A fitted model's guesses for known or invented materials (not simulated directly)

When C₂₄H₂₀N₆O₂ (P-1) is calculated with ML-r2SCAN+rVV10, the effective mass of a hole (m*_h) is 8 m₀.